Learned estimates of DFT results for possibly hypothetical materials:

ML-HSE06 with spin–orbit coupling run on AlP1−xSbx (x = 0.6875)/InAs heterostructure, coherently strained to (110)-oriented Al0.25Ga0.75Sb (remark: this method failed a lab check) finished: VBO (AlP0.3125Sb0.6875 relative to InAs) = 0.1 eV
ML-r2SCAN+rVV10 with HSE06 band edges run on TiO2(110) [P42/mnm] with a trigonal Ho2O2Se(0001) overlayer, lattice match 3 (remark: 4f levels left out) finished: VBO (Ho2O2Se relative to TiO2) = 2.4 eV
ML-DFT-r2SCAN run on hexagonal intermetallic Ca5MgZn3(11-22) surface [P63/mcm, hexagonal] finished: vacuum work function = 3.0 eV
ML-DFT-r2SCAN run on Cd2ZnTe3 [Imm2] finished: optical dielectric constant calculated with r2SCAN = 7.6